formula  space group  case  functional  remark  result
DyVO₄ (dysprosium vanadate)  P2₁/c, #14  -  ML-DFT (r2SCAN)  -  average LTC at room temperature excluding isotope scattering, from r2SCAN Boltzmann transport calculations 2.59 W/mK
Mg₂(Se₂O₅)(SeO₃)  P1̄, #2  O-site F, under the most favorable growth conditions for the defect  ML-r²SCAN with HSE06 band edges  further charges may be stable  formation energy (EF = Eg/2) 1.44 eV
SeF₆ (selenium hexafluoride)  P3̄m1, #164  -  ML-r²SCAN+rVV10  -  compression modulus 13.9 GPa
CuAl₂Se₃S  P1, #1  -  ML-r²SCAN+rVV10  -  predicted VBM–CBM gap 0.00 eV
Y₃TiGa₆Pt₆  F4̄3m, #216  -  ML-DFT (r2SCAN)  -  unscreened plasma frequency 2.68 eV
HgGa2TeSe3  Pm  -  ML-r²SCAN and r²SCAN+rVV10  -  ε(0) 13.0
Na₃LiSi₂Se₂S₄  P4̄m2, #115  -  ML-DFT (r2SCAN)  -  compression modulus 29.0 GPa
non-crystalline Si₀.₉₃Ta₀.₀₇O₁.₄₅N₀.₃₉  -  -  ML-DFT (r2SCAN)  a learned potential made the glass  predicted band gap (tail states included) 2.83 eV
Hf₃MoN₆  Cmc2₁, #36  -  ML-DFT (r2SCAN)  -  ε(0) 24.6
non-crystalline W₁₁Te₅₈Se₃₁ (at.%)  -  -  ML-r²SCAN+rVV10  a learned potential made the glass  E_form -0.01 eV atom⁻¹
Pb₃Mn₂GeTe₆  P3m1, #156  -  ML-hybrid DFT (HSE06)  -  predicted VBM–CBM gap 0.19 eV
LaH₂/AlAs (001)  -  -  ML-r²SCAN with HSE06 band edges  this method failed a lab check  electron Schottky barrier 0.42 eV
NdPtSn(001) slab  Pnma, #62  -  ML-DFT (r2SCAN)  -  vacuum work function 3.57 eV
cubic InP (100) with a cubic Li₂Te (110) overlayer  -  -  ML-r²SCAN+rVV10 with HSE06 band edges  -  VBO (Li₂Te relative to InP) -0.35 eV
Ta2Be  I4/mcm  -  ML-DFT (r2SCAN)  -  compression modulus 201 GPa
Li3Ca2PaSe6  C2/m  (001) surface  ML-DFT (r2SCAN)  -  VBM depth below vacuum 4.97 eV
non-crystalline (TiO₂)₀.₇₃₉(Bi₂O₃)₀.₀₈₇(SiO₂)₀.₁₇₄  -  -  ML-r²SCAN+rVV10  a learned potential made the glass  density 4.58 g/cm3
non-crystalline Ge₃₆As₁₅S₄₉ (at.%)  -  -  ML-hybrid DFT (HSE06)  a learned potential made the glass  predicted band gap (tail states excluded) 2.23 eV
Ca₃TaBi₂P  P4̄2m, #111  -  ML-r²SCAN+rVV10, from the Fermi surface  -  mean plasma frequency 1.75 eV
amorphous Hf73Si12La8Ti7 oxide  -  -  ML-r²SCAN+rVV10  a learned potential made the glass  density 7.97 g/cm3
RuRhAl₄(211) slab  P4/mmm, #123  -  ML-DFT (r2SCAN)  -  *CO adsorption energy ΔE from r2SCAN -1.92 eV
Li₂ZnGeS₄(210) slab  Pc, #7  -  ML-DFT (r2SCAN)  -  VBM depth below vacuum 6.26 eV
Rh3Zn on amorphous ZrO2 with 2 O/nm² between them  -  -  ML-DFT (r2SCAN)  a learned potential made the glass  unrelaxed work of separation 2.11 J/m^2
GaO (gallium monoxide)  Imm2, #44  -  ML-hybrid DFT (HSE06)  -  high-frequency dielectric constant 3.93
SnS₂ (tin(IV) sulfide)  R3̄m, #166  Sn-site Al  ML-r²SCAN+rVV10 with HSE06 band edges  further charges may be stable  (−1/0) thermodynamic transition level above the valence band edge 0.67 eV
SrSe₂(112) slab  I4/mcm, #140  from the bulk band edges  ML-DFT (r2SCAN)  -  VBM depth below vacuum 3.94 eV
NaNb(BO3)2  R-3  -  ML-r²SCANh  -  ε(0) 11.4
Pb (001) on HfSi (111) (FeB structure)  -  -  ML-r²SCAN+rVV10  this method failed a lab check  work of separation 1.33 J/m^2
non-crystalline Sn₁₁Ge₃₀As₁₁Te₄₈ (at.%)  -  -  ML-r²SCAN+rVV10  a learned potential made the glass  E_form 0.02 eV atom⁻¹
TmZn  Pm-3m  (111) surface  ML-DFT (r2SCAN)  -  vacuum work function 3.29 eV
a-In₀.₈Hf₀.₂O₁.₆/single-layer WSe₂ insulator-semiconductor interface  -  -  ML-r²SCAN with hybrid band edges  a learned potential made the glass; this method failed a lab check  CBO (In₀.₈Hf₀.₂O₁.₆ relative to WSe₂) -1.03 eV
Na₂BiScS₄  P2/m, #10  -  ML-HSE06, on the structure from r²SCAN  -  high-frequency dielectric constant 6.27